Neural-network predictions for real and hypothetical materials (not simulated directly).

When a Si₃Ir gate electrode on a-ZrO₂ is calculated with ML-DFT-r2SCAN (remark: a learned potential made the glass), the W_sep (unrelaxed) is 2.2 J/m².
We ran ML-DFT-r2SCAN on a NbZr gate electrode on a-Al₂O₃, with 4.5 interfacial O atoms per nm² (remark: a learned potential made the glass) and found that its W_sep (unrelaxed) is 2.8 J/m².
When a crystalline W₃Rh gate electrode on a-HfSiO₄, with 2 interfacial O atoms per nm² is calculated with ML-DFT-r2SCAN (remark: a learned potential made the glass), the W_sep (unrelaxed) is 1.6 J/m².
We ran ML-DFT-r2SCAN on a crystalline AlNb gate electrode on a-HfO₂ (remark: a learned potential made the glass) and found that its W_sep (unrelaxed) is 2.5 J/m².
We ran ML-DFT-r2SCAN on a Ru₃Ga gate electrode on a-Al₂O₃ (remark: a learned potential made the glass) and found that its W_sep (unrelaxed) is 1.2 J/m².
When an In₃Pt gate electrode on a-Al₂O₃, with 4.5 interfacial O atoms per nm² is calculated with ML-DFT-r2SCAN (remark: a learned potential made the glass), the W_sep (unrelaxed) is 2.3 J/m².
When crystalline PtTi on amorphous HfO2 with 4.5 O/nm² between them is calculated with ML-DFT-r2SCAN (remark: a learned potential made the glass), the W_sep (unrelaxed) is 4.1 J/m².
We ran ML-DFT-r2SCAN on a WSi₃ gate electrode on a-SiO₂ (remark: a learned potential made the glass) and found that its W_sep (unrelaxed) is 0.5 J/m².